crystal	space group	method	n_c(589 nm)
BiSrLiS3	Pnma	ML-r2SCAN shifted to the HSE06 gap+SOC	3.41
SnMn4Zr3Ba8Se20	P-1	ML-r2SCAN+rVV10 shifted to the HSE06 gap	3.23
Y2FeTaO7	P1	ML-r2SCAN+U shifted to the HSE06 gap	2.15
WTi3Ca6S2O18	R3	ML-r2SCAN+U shifted to the HSE06 gap	2.18
BiGaPd2V2	I-42d	ML-r2SCAN shifted to the HSE06 gap	4.58
RbCaI3	Cmcm	ML-r2SCAN+rVV10 shifted to the HSE06 gap	1.91
Fe4NiBaO8	I41/acd	ML-r2SCAN shifted to the HSE06 gap	2.29
LiHgAsS4	I-4	ML-r2SCAN shifted to the HSE06 gap	2.50
ZnNaKF6	P312	ML-r2SCAN shifted to the HSE06 gap	1.70
Cu2Mn2Rb3CsCl13	P-1	ML-r2SCAN+rVV10 shifted to the HSE06 gap	1.75
Bi3LaMg2Te8	R-3m	ML-r2SCAN shifted to the HSE06 gap	4.76
InTlEu2I6	P-421m	ML-r2SCAN+rVV10 shifted to the HSE06 gap	2.16
ordered Hf0.5Ti0.5O2	I41md	ML-r2SCAN shifted to the HSE06 gap	2.38
CsSbSnCl6	P312	ML-r2SCAN+rVV10 shifted to the HSE06 gap	1.93
MnLi6O4	P42/nmc	ML-r2SCAN+U shifted to the HSE06 gap	1.74
La2SrBa7Te7S4	P3m1	ML-r2SCAN+rVV10 shifted to the HSE06 gap	2.57